Estimates for ideal, clean interfaces

Formula  Theory  Work of separation [J/m²]
film of tetragonal barium orthoplumbate (001) on stannite Cu2CdGeTe4(001)  ML-r2SCAN+rVV10  0.76
P6/mmm YCo5(10-10) on P-6m2 MoC(10-10)  ML-r2SCAN+rVV10  4.46